Estimated by a model fitted to DFT

According to ML-predicted HSE06 hybrid DFT, a potassium–vacancy defect pair (K_Al–Va_Al) in alpha-Al₂O₃ (remark: shallow levels aren't counted) has a transition level above valence band (-1/-2) of 2.3 eV. According to estimated HSE06 hybrid DFT, a gallium–nickel defect pair (Ga_Ti–Ni_Ti) in anatase (TiO₂) has a binding energy (positive if they attract) (Ga_Ti(+1) + Ni_Ti(0) → Ga_Ti–Ni_Ti(+1)) of 0.59 eV. According to surrogate r2SCAN meta-GGA, interstitial nitrogen diffusion in bixbyite Y₂O₃ (triply positive) has a migration barrier of 0.97 eV. At the ML-predicted HSE06 hybrid DFT level, a beryllium–carbon defect pair (Be_Si–Cᵢ) in diamond cubic Si shows a binding energy (positive if they attract) (Be_Si(-2) + C_i(+1) + h⁺ → Be_Si–C_i(0)) of 2.46 eV. At the ML-estimated r2SCAN meta-GGA level, interstitial iron diffusion in bulk 2H-WSe₂ (net charge 0) shows a migration barrier of 1.08 eV. At the surrogate r2SCAN meta-GGA level, interstitial tellurium diffusion in fluorite-type CaF₂ (doubly negative) shows a migration barrier of 1.52 eV. At the ML-HSE06 hybrid DFT level, interstitial vanadium diffusion in 3C-SiC (singly positive) shows a migration barrier of 2.87 eV. At the estimated HSE06 hybrid DFT level, C on N's site next to Mg on B's site in h-BN (P63/mmc) shows a binding energy (positive if they attract) (C_N(0) + Mg_B(-1) → C_N–Mg_B(-1)) of 0.2 eV. According to estimated HSE06 hybrid DFT, P on N's site next to Sn on Si's site in beta-Si3N4 (P63/m) has a binding energy (positive if they attract) (P_N(+2) + Sn_Si(0) + h⁺ → P_N–Sn_Si(+3)) of 1.45 eV. At the ML-predicted HSE06 hybrid DFT level, a silicon–tantalum defect pair (Si_Cd–Ta_Cd) in cubic CdTe (remark: shallow levels aren't counted) shows a transition level above valence band (+3/+1) of 1.02 eV. At the estimated HSE06 hybrid DFT level, a fluorine–lithium defect pair (F_O–Liᵢ) in monoclinic HfO₂ (P2₁/c) shows a binding energy (positive if they attract) (F_O(+1) + Li_i(-1) → F_O–Li_i(0)) of 0.62 eV. At the ML-predicted r2SCAN meta-GGA level, Zn migration by the vacancy mechanism in Ag (Fm-3m) (fcc, on Ag's site, paired with a vacancy of Ag) shows a migration barrier of 0.59 eV. According to ML-estimated HSE06 hybrid DFT, an aluminum–zirconium defect pair (Al_Mg–Zr_Mg) in periclase (MgO) (remark: shallow levels aren't counted) has a transition level above valence band (+2/+1) of 5.09 eV. According to ML-predicted HSE06 hybrid DFT, Hf on Ti's site next to Na on Ti's site in tetragonal SrTiO3 (I4/mcm) (remark: shallow levels aren't counted) has a transition level above valence band (0/-1) of 0.46 eV. According to ML-estimated HSE06 hybrid DFT, a niobium–zinc defect pair (Nb_Zr–Zn_Zr) in monoclinic ZrO₂ (P2₁/c) has a binding energy (positive if they attract) (between neutral defects) of 3.05 eV. At the ML-predicted HSE06 hybrid DFT level, a carbon–fluorine defect pair (C_P–F_P) in ZB InP shows a binding energy (positive if they attract) (C_P(-1) + F_P(+1) → C_P–F_P(0)) of 0.43 eV. According to surrogate HSE06 hybrid DFT, a beryllium–sulfur defect pair (Be_Ga–S_P) in 3C-GaP has a binding energy (positive if they attract) (between neutral defects) of 2.86 eV. At the estimated HSE06 hybrid DFT level, a boron–magnesium defect pair (B_Zr–Mg_Zr) in HfZrO₄ (Pc) (an ordered alloy) shows a binding energy (positive if they attract) (between neutral defects) of 1.56 eV. At the ML-r2SCAN meta-GGA level, diffusion of the Sr_Ga-Va_Ga complex in zinc-blende GaAs (net charge -4) shows a migration barrier of 2.4 eV. At the surrogate HSE06 hybrid DFT level, a silver–sodium defect pair (Ag_Si–Naᵢ) in α-quartz SiO₂ (remark: shallow levels aren't counted) shows a transition level below conduction band (-1/-2) of 3.84 eV. At the surrogate HSE06 hybrid DFT level, a niobium–zinc defect pair (Nb_Ga–Zn_Ga) in β-Ga₂O₃ (C2/m) (remark: shallow levels aren't counted) shows a transition level above valence band (+2/+1) of 0.26 eV. At the estimated HSE06 hybrid DFT level, a carbon–zinc defect pair (C_N–Zn_Al) in 2H-AlN shows a binding energy (positive if they attract) (Fermi level at the conduction band's bottom) of -0.71 eV. According to ML-estimated HSE06 hybrid DFT, a magnesium–titanium defect pair (Mg_Ga–Ti_Ga) in InGaZnO₄ (P2/m) (an ordered alloy) (remark: shallow levels aren't counted) has a transition level above valence band (+1/0) of 0.06 eV. According to ML-estimated HSE06 hybrid DFT, In on Sn's site next to interstitial Be in rutile SnO2 (P42/mnm) has a binding energy (positive if they attract) (Fermi level at the valence band's top) of 0.42 eV. According to surrogate HSE06 hybrid DFT, a boron–lithium defect pair (B_Si–Li_Si) in sinoite (Si₂N₂O) has a binding energy (positive if they attract) (B_Si(0) + Li_Si(+1) → B_Si–Li_Si(+1)) of 1.38 eV. According to estimated r2SCAN meta-GGA, interstitial ruthenium diffusion in wurtzite ZnO (triply positive) has a migration barrier of 1.31 eV. At the estimated HSE06 hybrid DFT level, Sb on Be's site next to interstitial Co in wurtzite BeO (P63mc) shows a binding energy (positive if they attract) (Sb_Be(+1) + Co_i(+1) → Sb_Be–Co_i(+2)) of -0.39 eV. At the ML-predicted HSE06 hybrid DFT level, In on Si's site next to Sb on Hf's site in HfSiO4 (I41/amd) (remark: shallow levels aren't counted) shows a transition level above valence band (0/-2) of 4.63 eV. According to surrogate HSE06 hybrid DFT, a hafnium–nickel defect pair (Hf_In–Niᵢ) in bixbyite In₂O₃ (Ia3̄) (remark: shallow levels aren't counted) has a transition level above valence band (+3/+2) of 1.69 eV.